# Output of a DFT surrogate for real and hypothetical materials (not first-principles results)

[ML-r2SCAN with HSE06's shift] amorphous B69Al18Si13 oxynitride with 50% N (remark: a learned potential made the glass; this method failed a lab check): estimated optical gap E_opt from Tauc extrapolation = 4.91 eV
[ML-r2SCAN+rVV10] LaPbKCl6 in P42nm, No. 102: K_0 = 22.9 GPa
[ML-HSE06, on the structure from r2SCANh] Be4MnSi2P5N in C2, No. 5: HSE06 electronic dielectric constant = 8.8
[ML-r2SCAN+U] LaO(O2) in Pm (remark: without LO-TO splitting): highest Γ-point phonon frequency = 1136 cm⁻¹